Output of a DFT surrogate for materials that may not exist (not calculations):

ML-r2SCAN meta-GGA predicts that Au in Ni at 900 K has a free energy of segregation to grain boundaries of -0.6 eV. ML-r2SCAN+rVV10 with HSE06 band edges gives Pnma LaAsTe(001) contacted by R-3m Pt3Te4(0001) (remark: this method failed a lab check) an electron barrier of 0.3 eV. ML-r2SCAN meta-GGA gives Si22.3Mg11.7Al3.8O62.1 glass (remark: a learned potential made the glass) a static dielectric constant of 6.0. ML-HSE06 with spin-orbit coupling where it matters, over all directions predicts that Al2GeTe (I-42d) has a mean electron effective mass of 0.4 electron masses. ML-r2SCAN+U gives CoSbO4 (Cmmm) (for T = 300 K) an isotopically pure lattice thermal conductivity of 51 W/(m K). ML-r2SCAN meta-GGA predicts that the Pt–Zn exchange defect in HfPtZn (Pnma) (charge: 0) has an energy to exchange two nearby atoms of 1.0 eV. ML-r2SCAN+rVV10 gives Fm-3m TiC(100) covered by Fm-3m Ir(111), lattice match 2 (remark: this method failed a lab check) a work of separation of 3.8 J/m². ML-HSE06, on the structure from r2SCAN predicts that CdTiO3 (R3c) has an electronic permittivity in HSE06 of 5.2. ML-r2SCAN with HSE06 band edges gives a K vacancy in K2BeP4O12 (I-4) (remark: further charges may be stable) a transition level above valence band (0/-1) of 1.9 eV. ML-r2SCAN meta-GGA predicts that a neutral Mg vacancy in Mg3ZnO4 (P-43m) (Mg-rich) has a formation energy of 9.1 eV. ML-r2SCAN and r2SCAN+rVV10 predicts that MgAl2Se4 (R-3m) has an electronic permittivity of 5.3. ML-r2SCAN+rVV10 with HSE06 band edges predicts that a Pm-3m Ca3SnO(100)/P4/nmm LaSF(001) junction has a valence offset (film less substrate) of 3.3 eV. ML-r2SCAN+U predicts that Sn3Mo2O7 (C2/c) has a predicted band gap of 1.2 eV. ML-r2SCAN+rVV10 predicts that GaS monolayer on an As(01-12) electrode has a unrelaxed work of separation of 0.3 J/m². an ML model of a dielectric-dependent hybrid + SOC gives the junction between Ba0.5Pb0.5Sn0.5Ti0.5O3 and SrZrO3 on PrScO3(001) (remark: this method failed a lab check) a hole barrier from the first layer into the second of 0.8 eV. ML-r2SCAN+rVV10 gives the (010) MoPt3P5 surface (Pca21) a surface energy of 1.6 J/m². ML-r2SCAN meta-GGA predicts that K4CaU3O12 (Im-3m) (for T = 300 K) has an isotopically pure lattice thermal conductivity of 3 W/(m K). ML-r2SCAN meta-GGA predicts that PTe glass (atomic ratio P:Te = 22:78) (remark: a learned potential made the glass) has a static dielectric constant of 35. ML-r2SCAN meta-GGA gives the dilute limit of Pd doping in Fe (P63/mmc) a heat of solution from its element of 0.2 eV. ML-r2SCAN+rVV10 with HSE06 band edges predicts that TiN(001) in contact with ZnTiO3(0001) (ilmenite type) has an electron barrier of 0.8 eV. ML-r2SCAN with HSE06 band edges gives GaN(10-10) contacted by TiRe (remark: this method failed a lab check) an electron barrier of 0.6 eV. ML-r2SCAN meta-GGA predicts that the (121) surface of CaRuO4 (Pbcn) has a surface energy of 0.6 J/m². ML-r2SCAN meta-GGA predicts that LiZnGaAs2 (Fdd2) has a formation energy of -0.5 eV per atom. ML-r2SCAN meta-GGA predicts that a-SiO2/(Gd,Yb)Ox/a-HfO2 (Gd:Yb = 50:50 in the interlayer) (remark: a learned potential made the glass; this method failed a lab check; the HfO2 is largely crystalline) has a threshold shift of -0.37 V. ML-r2SCAN meta-GGA gives amorphous Si56Y41Co3 oxide (remark: a learned potential made the glass) a static dielectric constant of 10. ML-r2SCAN+rVV10 predicts that Y12Sc3GaP2Se6 (R-3) has a formation energy of -1.4 eV per atom. ML-r2SCAN meta-GGA gives a neutral O vacancy in K3Lu(PO4)2 (P-3) (oxygen chemical potential at its upper limit) a formation energy of 5.0 eV. an ML model of a dielectric-dependent hybrid + SOC predicts that the junction between CaZrO3 and SrTi0.75Hf0.25O3 on BaSnO3(001) (remark: this method failed a lab check) has an electron barrier from the first layer into the second of -1.9 eV. ML-r2SCAN+rVV10 with HSE06 band edges gives Tl(0001) in contact with ZnTiO3(10−14) (ilmenite type) an electron barrier of 0.9 eV. ML-r2SCAN with HSE06 band edges predicts that Si(001) contacted by VRh, with Ge segregated at the interface (remark: this method failed a lab check) has an electron barrier of 0.6 eV. ML-evGW0 gives Yb3YSn2F16 (C2/m) a predicted band gap of 3.7 eV. ML-HSE06 hybrid DFT predicts that a Sb vacancy in BiSb3O6 (Pnma) (remark: further charges may be stable) has a transition level above valence band (0/-1) of 0.9 eV.